Surrogate-model predictions

Sc on Hf's site next to Te on O's site in HfO2 (space group Pca21) was studied in estimated hybrid DFT (HSE06), where its binding energy (positive if they attract) (Fermi level at the conduction band's bottom) equals 0.21 eV. Within ML-estimated hybrid DFT (HSE06), nitrogen at the silicon position paired with beryllium at the carbon position in 4H-silicon carbide is found to have a binding energy (positive if they attract) (Fermi level at the conduction band's bottom) of 1.52 eV. Within ML-estimated hybrid DFT (HSE06), Pd on C's site next to interstitial H in C (space group Fd-3m) is found to have a binding energy (positive if they attract) (Pd_C(-1) + H_i(0) → Pd_C–H_i(-1)) of 2.51 eV. Boron at the tungsten position paired with boron at the tungsten position in tungstenite (tungsten disulfide) (space group P63/mmc) was studied in ML-estimated hybrid DFT (HSE06), where its binding energy (positive if they attract) (between neutral defects) equals 0.81 eV. Within ML-predicted hybrid DFT (HSE06), chlorine at an interstitial site paired with silicon at the aluminum position in alpha-aluminum oxide (space group R-3c) is found to have a binding energy (positive if they attract) (Fermi level at the conduction band's bottom) of 0.42 eV. Within ML-estimated hybrid DFT (HSE06), interstitial Fe next to interstitial Na in monoclinic ZrO2 (space group P21/c) is found to have a binding energy (positive if they attract) (Fermi level at the host's own trapped hole's level) of -0.38 eV. Within ML-predicted hybrid DFT (HSE06), rhenium at the calcium position paired with silver at the calcium position in α-calcium fluoride is found to have a binding energy (positive if they attract) (Ag_Ca(-1) + Re_Ca(-1) → Ag_Ca–Re_Ca(-2)) of 0.16 eV. Copper at an interstitial site paired with aluminum at the titanium position in anatase titanium dioxide (space group I41/amd) was studied in estimated hybrid DFT (HSE06), where its binding energy (positive if they attract) (Al_Ti(-1) + Cu_i(+2) → Al_Ti–Cu_i(+1)) equals 0.55 eV. Within estimated hybrid DFT (HSE06), zinc at the germanium position paired with chlorine at the oxygen position in hexagonal germania is found to have a binding energy (positive if they attract) (Fermi level at the host's own trapped hole's level) of 0.86 eV. Within ML-predicted hybrid DFT (HSE06), vanadium at an interstitial site paired with substitutional boron in diamond-cubic germanium is found to have a binding energy (positive if they attract) (B_Ge(-1) + vanadium_i(+2) → B_Ge–vanadium_i(+1)) of 0.67 eV. Nickel at an interstitial site paired with hafnium at the gallium position in wurtzite gallium nitride (space group P63mc) was studied in ML-predicted hybrid DFT (HSE06), where its binding energy (positive if they attract) (between neutral defects) equals 0.15 eV. Within ML-hybrid DFT (HSE06), Mg on Si's site next to interstitial N in diamond cubic Si (space group Fd-3m) is found to have a binding energy (positive if they attract) (Mg_Si(0) + N_i(+1) → Mg_Si–N_i(+1)) of 1.88 eV.